Neural-network predictions for real and hypothetical materials.

We ran ML-r²SCAN+rVV10 on Sr<sub>2</sub>PbBi<sub>4</sub> (space group I4/mmm) and found that its plasma frequency is 5.88 eV.

We ran ML-HSE06+SOC on the junction between AlAs<sub>0.5625</sub>Sb<sub>0.4375</sub> and AlAs<sub>0.6875</sub>P<sub>0.3125</sub> grown on AlP(001) (remark: this method failed a lab check) and found that its conduction band offset E<sub>c</sub>(AlAs<sub>0.6875</sub>P<sub>0.3125</sub>) − E<sub>c</sub>(AlAs<sub>0.5625</sub>Sb<sub>0.4375</sub>) is 0.12 eV.

When amorphous As50Ta39La11 oxynitride with 27% N is calculated with an ML model of a learned potential, the density (d) is 5.86 g/cm3.

When W3Mn on amorphous ZrO2 is calculated with ML-r2SCAN meta-GGA (remark: a learned potential made the glass), the W<sub>sep</sub> (unrelaxed) is 3.18 J/m^2.

When GeO<sub>2</sub>-Al<sub>2</sub>O<sub>3</sub>-PbO-SiO<sub>2</sub> glass (31.1 mol% PbO, 19.8 mol% Al<sub>2</sub>O<sub>3</sub> and 9.6 mol% SiO<sub>2</sub>, balance GeO<sub>2</sub>) is calculated with ML-r²SCAN+rVV10 (remark: a learned potential made the glass), the formation energy is -2.27 eV atom⁻¹.

When the interface between Ba<sub>3</sub>Ni and Al<sub>2</sub>O<sub>3</sub>, interfacial oxygen 2 nm⁻² is calculated with ML-r2SCAN meta-GGA (remark: a learned potential made the glass; this method failed a lab check), the gate electrode EWF is 3.08 eV.

We ran ML-r²SCAN+rVV10 on La(111) on Mo2C(101) (ζ-Fe2N structure) (remark: this method failed a lab check) and found that its work of separation is 3.30 J/m^2.

When Ca<sub>2</sub>SiO<sub>4</sub> (space group Pnma) is calculated with ML-HSE06 hybrid DFT, the clamped-ion dielectric permittivity ε(∞) is 2.72.

We ran ML-HSEsol on CaSn2Se(SO4)6 (space group R3) and found that its predicted bandgap energy is 4.12 eV.

When Zr<sub>5</sub>ZnTe<sub>3</sub> (space group P6<sub>3</sub>/mcm) is calculated with ML-PBEsol+SOC, the intrinsic resistivity at 300 K is 74 uOhm cm.

When Ti<sub>4</sub>NbN<sub>5</sub> (space group I4/mmm) is calculated with ML-r2SCAN meta-GGA, the modulus of rigidity (G) is 189 GPa.

We ran ML-r²SCAN+rVV10 with HSE06 band edges on half-Heusler LiAlGe (100)/corundum-type Cr<sub>2</sub>O<sub>3</sub> (10-11) and found that its valence band offset E<sub>v</sub>(LiAlGe) − E<sub>v</sub>(Cr<sub>2</sub>O<sub>3</sub>) is 2.97 eV.

When P on the Sn site (P<sub>Sn</sub>) in Li<sub>5</sub>SnP<sub>3</sub> (space group C2/c) is calculated with ML-r²SCAN+rVV10 with HSE06 band edges (remark: further charges may be stable), the (+/0) donor level above the valence band is 0.93 eV.

We ran ML-r²SCAN with HSE06 band edges on ZrC on Si(111), with segregated S (remark: this method failed a lab check) and found that its n-type SBH is 0.35 eV.

When Be<sub>2</sub>In<sub>3</sub>VO<sub>8</sub> (space group R-3m) is calculated with ML-r2SCAN meta-GGA, the hole effective mass is 11.1 m_0.

We ran ML-r²SCAN+rVV10 on TeS<sub>4</sub>O<sub>14</sub> (001) (space group P2<sub>1</sub>/c) and found that its surface energy σ is 0.17 J/m^2.